Estimates for ideal, clean interfaces

formula & theory & remark & result \\
\hline
Fm-3m ZrB12(111) on Pbcn W2C(010) & ML-estimated r2SCAN+rVV10 & - & work of separation per unit area 5.31 J/m2 \\
Pca21 ZrO2(100) on I41/amd ThSiO4(110) & ML-estimated r2SCAN+rVV10 & - & work of separation per unit area 1.76 J/m2 \\
PdTe$_{2}$ (0001) [P$\bar{3}$m1]/FeNi$_{3}$ (100) [Pm$\bar{3}$m] junction & ML-estimated r2SCAN+rVV10 & - & work of separation per unit area 2.4 J/m2 \\
Pnma LaScO3(001) on P4/nmm BiOI(001) & ML-estimated r2SCAN+rVV10 & - & work of separation per unit area 0.39 J/m2 \\
TmMg (110) [Pm$\bar{3}$m]/Nb$_{2}$GaC (10$\bar{1}$0) [P6$_{3}$/mmc] junction & ML-estimated r2SCAN+rVV10 & - & work of separation per unit area 2.36 J/m2 \\
Ti$_{2}$InN (10$\bar{1}$0) [P6$_{3}$/mmc]/TiSe$_{2}$ (0001) [P$\bar{3}$m1] junction & ML-estimated r2SCAN+rVV10 & - & work of separation per unit area 1.11 J/m2 \\
YB$_{12}$ (111) [Fm$\bar{3}$m]/Li$_{2}$CN$_{2}$ (101) [I4/mmm] junction & ML-estimated r2SCAN+rVV10 & this method failed a lab check: work of separation & work of separation per unit area 0.63 J/m2 \\
W (110) [Pm$\bar{3}$n]/YbHg (110) [Pm$\bar{3}$m] junction & ML-estimated r2SCAN+rVV10 & - & work of separation per unit area 2.9 J/m2 \\
Ni$_{5}$Ge$_{3}$ (100) [C2]/YPt$_{2}$ (111) [Fd$\bar{3}$m] junction & ML-estimated r2SCAN+rVV10 & - & work of separation per unit area 3.43 J/m2 \\
Mg (0001) [P6$_{3}$/mmc]/CsN$_{3}$ (110) [I4/mcm] junction & ML-estimated r2SCAN+rVV10 & this method failed a lab check: work of separation & work of separation per unit area 0.06 J/m2 \\
P63/mmc Hf3Al3C5(0001) on Fd-3m Fe3O4(111) & ML-estimated r2SCAN+rVV10 & - & work of separation per unit area 2.76 J/m2 \\
Tm (0001) [P6$_{3}$/mmc]/CsS (011) [Immm] junction & ML-estimated r2SCAN+rVV10 & this method failed a lab check: work of separation & work of separation per unit area 1.33 J/m2 \\
PbTe (100) [Fm$\bar{3}$m]/K$_{2}$S$_{3}$ (010) [Cmc2$_{1}$] junction & ML-estimated r2SCAN+rVV10 & - & work of separation per unit area 0.39 J/m2 \\
Zr$_{5}$Al$_{3}$C (0001) [P6$_{3}$/mcm]/Nb (110) [Im$\bar{3}$m] junction & ML-estimated r2SCAN+rVV10 & - & work of separation per unit area 3.85 J/m2 \\
P-6m2 TaN(10-10) on Pm-3m CsPbBr3(110) & ML-estimated r2SCAN+rVV10 & this method failed a lab check: work of separation & work of separation per unit area 0.4 J/m2 \\
HfO$_{2}$ (001) [P4$_{2}$/nmc]/HgI$_{2}$ (001) [P4$_{2}$/nmc] junction & ML-estimated r2SCAN+rVV10 & - & work of separation per unit area 0.22 J/m2 \\
K (110) in contact with TiAl-terminated Ti$_{3}$AlC (111) & ML-estimated r2SCAN+rVV10 & this method has passed no lab check, and failed one on pairs that react & interface separation energy 0.95 J/m2 \\
CuAu (101) in contact with BaO (110) & ML-estimated r2SCAN+rVV10 & this method failed a lab check: a work of adhesion's change between two substrates & interface separation energy 0.99 J/m2 \\
CaP (10$\bar{1}$0) [P$\bar{6}$2m]/CuGaS$_{2}$ (101) [I$\bar{4}$2d] junction & ML-estimated r2SCAN+rVV10 & - & work of separation per unit area 1.1 J/m2 \\
Sc(0001) on PdSi(111) (MnP structure) & ML-estimated r2SCAN+rVV10 & this method has passed no lab check, and failed one on pairs that react & interface separation energy 3.58 J/m2 \\
V$_{3}$Ge (110) [Pm$\bar{3}$n]/YSi$_{2}$ (001) [I4$_{1}$/amd] junction & ML-estimated r2SCAN+rVV10 & - & work of separation per unit area 4.6 J/m2 \\
WO$_{3}$ (001) [P4/nmm]/Rb$_{3}$AuO (100) [Pm$\bar{3}$m] junction & ML-estimated r2SCAN+rVV10 & - & work of separation per unit area 1 J/m2 \\
Ni$_{3}$Ge (111) [Pm$\bar{3}$m]/YAg (111) [Pm$\bar{3}$m] junction & ML-estimated r2SCAN+rVV10 & - & work of separation per unit area 3 J/m2 \\
MoO$_{3}$ (100) [Pnma]/SrF$_{2}$ (111) [Fm$\bar{3}$m] junction & ML-estimated r2SCAN+rVV10 & - & work of separation per unit area 0.25 J/m2 \\
Rh(111) on RuB2(110) (ruthenium diboride structure) & ML-estimated r2SCAN+rVV10 & this method has passed no lab check, and failed one on pairs that react & interface separation energy 4.53 J/m2 \\
Sc (0001) in contact with YTaO$_{4}$ ($\bar{1}$11) & ML-estimated r2SCAN+rVV10 & this method failed a lab check: a work of adhesion's change between two substrates & interface separation energy 2.15 J/m2 \\
YSi (010) [Cmcm]/Mg$_{2}$Si (111) [Fm$\bar{3}$m] junction & ML-estimated r2SCAN+rVV10 & this method failed a lab check: work of separation & work of separation per unit area 1.47 J/m2 \\
PdAs$_{2}$ (111) [Pa$\bar{3}$]/MoC (10$\bar{1}$0) [P$\bar{6}$m2] junction & ML-estimated r2SCAN+rVV10 & - & work of separation per unit area 2.58 J/m2 \\
BaNbO$_{3}$ (100) [Pm$\bar{3}$m]/Cu$_{2}$CdGeTe$_{4}$ (001) [I$\bar{4}$2m] junction & ML-estimated r2SCAN+rVV10 & this method failed a lab check: work of separation & work of separation per unit area 1.53 J/m2 \\
Cu (111) [Fm$\bar{3}$m]/LaSb (100) [Fm$\bar{3}$m] junction & ML-estimated r2SCAN+rVV10 & - & work of separation per unit area 1.74 J/m2 \\
NdZn (110) [Pm$\bar{3}$m]/MoO$_{2}$ (001) [P4$_{2}$/mnm] junction & ML-estimated r2SCAN+rVV10 & - & work of separation per unit area 2.56 J/m2 \\
TmIn$_{3}$ (100) [Pm$\bar{3}$m]/PdCoO$_{2}$ (0001) [R$\bar{3}$m] junction & ML-estimated r2SCAN+rVV10 & - & work of separation per unit area 4.27 J/m2 \\